Source of all values: a machine-learned model estimating the named method's output, not calculations or measurements. Some random noise has been added.

ML-predicted DFT (r2SCAN) dopant segregation energy (best interface site relative to the semiconductor interior, negative if the interface is preferred) for a substitutional In atom located at the Si(110)/CuS2 (relaxed from COD 9000742) boundary (remark: an idealized interface): about -0.7 eV.
Applied to the B-on-Si substitution at the plane of contact between Ba and Si(001) (remark: an idealized interface), ML-predicted DFT (r2SCAN) gives the interfacial segregation energy (energy at the preferred interface site, taking the semiconductor interior as zero) as about -0.19 eV.
The ML-predicted DFT (r2SCAN) functional places the segregation energy for substitutional Mg at the interface that SiGe(001) forms with Nb (remark: an idealized interface) at -2.4 eV.
We consider substitutional P located at the Si(001)/a-Hf0.6Mg0.4O1.6 boundary (remark: an idealized interface; a learned potential made the glass), for which the ML-predicted DFT (r2SCAN) segregation energy (negative when the best interface site is more stable than a site inside the semiconductor) is about -0.63 eV.
Within ML-predicted DFT (r2SCAN), the minimum segregation energy (interface minus semiconductor interior, at the most favourable site) for the N interstitial at an interface site in the HfRh3/Si(110) stack (remark: an idealized interface) comes to -1.8 eV.
This section concerns W at an interstitial site placed at the a-Y0.8Ta0.2O1.7-on-SiGe3(001) interface (remark: an idealized interface; a learned potential made the glass), whose dopant segregation energy in ML-predicted DFT (r2SCAN) is -0.3 eV.
The entry for a single Mo interstitial at the interface of Si(001) with an overlayer of a-Ta0.9Nb0.1O2.5 (remark: an idealized interface; a learned potential made the glass) records the ML-predicted DFT (r2SCAN) interface segregation energy (lowest-energy interface site minus semiconductor bulk site) as 0.1 eV.
In the case of Mg on the Si sublattice at the Si(001) face beneath a layer of a-Ta0.9Nb0.1O2.5 (remark: an idealized interface; a learned potential made the glass), the dopant segregation energy (positive if the dopant prefers the semiconductor interior to every interface site) from ML-predicted DFT (r2SCAN) is about -1.6 eV.
When a single Pt interstitial where PtGe2 meets Si(110) (remark: an idealized interface) is treated with ML-predicted DFT (r2SCAN), the interface segregation energy (referenced to the dopant inside the semiconductor, negative if the best interface site attracts it) is -1.9 eV.
